Estimates, from a fitted model

# ML-estimated C11 [GPa]; ML-estimated Young's modulus [gigapascals]; ML-estimated Debye temperature Θ_D [kelvins]; ML-estimated highest phonon frequency ω_max [cm-1]; ML-estimated rigidity modulus [gigapascals]
ordered Ca0.5Ba0.5CS3 49.6 35.0 244 1100 14
Mo$_3$Sb$_{5.7}$Te$_{1.3}$ 177 150 275 270 61
ZnCd5S6 88 53 230 320 19
Nb$_3$Rh$_{0.03}$Au$_{0.97}$ 325 199 263 240 70
cubic Fe$_{2.6325}$Ni$_{0.2925}$Ca$_{0.081}$Mg$_{0.069}$Al$_{1.9}$Ge$_3$O$_{12}$ [Ia$\bar{3}$d] 282 211 610 890 80
MgTa2Mo2Pb3O13 175 135 332 880 54
Sm$_6$Sb$_8$S$_6$Se$_{15}$ 81 52 208 270 21
Mo$_3$Sb$_{5.34}$Te$_{1.66}$ 182 156 287 260 63